Estimates, from a fitted model

# ML-estimated band gap [eV]; ML-estimated Debye temperature [K]; ML-estimated highest phonon frequency [cm⁻¹]
ErTl3S6: 1.52, 168, 386
NaHfNb3Te4S12: 1.26, 218, 454
Cs2TcH6: 3.45, 163, 1863
Mg4IrSi3O12: 2.94, 632, 1002
BaTa2P2O11: 4.03, 399, 1255
Na2SrTa2O7: 3.85, 448, 854
Ba3MgP2O9: 6.91, 404, 1033
AgBi2HS3: 1.21, 153, 1028